ML estimates (not calculations):

Q: What does ML-r²SCAN give for CuHg₂GaS₄ in I-4?
A: The maximum longitudinal piezoelectric voltage coefficient is 42 mV m/N.

Q: What does ML-r²SCAN give for Hg2GeSiP4 in I-4?
A: The maximum longitudinal piezoelectric voltage coefficient is 7 mV m/N.

Task: estimate the ML-r²SCAN result for LaYO₃ in R3c.
Answer: maximum longitudinal piezoelectric voltage coefficient 56 mV m/N

Q: What does ML-r²SCAN+rVV10 and r²SCAN give for Sr₄Sc₃Ga₃Te₂Se₁₁ in P6₄22?
A: The maximum longitudinal piezoelectric voltage coefficient is 14 mV m/N.

Q: What does ML-r²SCAN give for Sr₉Ti₇Sn₃O₂₉ in Cm?
A: The maximum longitudinal piezoelectric voltage coefficient is 20 mV m/N.

Q: What does ML-r²SCAN give for YScCF2 in P3m1?
A: The maximum longitudinal piezoelectric voltage coefficient is 29 mV m/N.

Task: estimate the ML-PBEsol+U result for Sr₂FeNiCl₄F₄ in Cmc2₁.
Answer: maximum longitudinal piezoelectric voltage coefficient 57 mV m/N

Task: estimate the ML-r²SCAN result for ZnZrTeO6 in P312.
Answer: maximum longitudinal piezoelectric voltage coefficient 18 mV m/N

Q: What does ML-r²SCAN+rVV10 and r²SCAN give for Na₆In₄GaAs₇ in I-4m2?
A: The maximum longitudinal piezoelectric voltage coefficient is 33 mV m/N.

Task: estimate the ML-r²SCAN+rVV10 and r²SCAN result for Ba₄SbPO in I4mm.
Answer: maximum longitudinal piezoelectric voltage coefficient 34 mV m/N

Q: What does ML-r²SCAN+rVV10 and r²SCAN give for Ag2ZnSiTe4 in I-42m?
A: The maximum longitudinal piezoelectric voltage coefficient is 14 mV m/N.

Q: What does ML-r²SCAN give for MgReN₃ in P2₁?
A: The maximum longitudinal piezoelectric voltage coefficient is 123 mV m/N.

Task: estimate the ML-r²SCAN result for LaY₃Sc₄O₁₂ in Pm.
Answer: maximum longitudinal piezoelectric voltage coefficient 9 mV m/N

Q: What does ML-r²SCAN+rVV10 and r²SCAN give for In₂AlP₃ in I-4m2?
A: The maximum longitudinal piezoelectric voltage coefficient is 2 mV m/N.

Q: What does ML-r²SCAN give for Zr7TiO16 in P1?
A: The maximum longitudinal piezoelectric voltage coefficient is 57 mV m/N.

Task: estimate the ML-r²SCAN+U and HSE06 result for V₂OF₅ in P1.
Answer: maximum longitudinal piezoelectric voltage coefficient 70 mV m/N